Surrogate-model predictions

ML-HSE06 gives a vacancy left by a missing O atom and N occupying one O site on neighbouring sites in ferroelectric orthorhombic HfO2 (remark: shallow levels aren't counted) a CBM-referenced depth of ε(+3/+1) of 4.44 eV.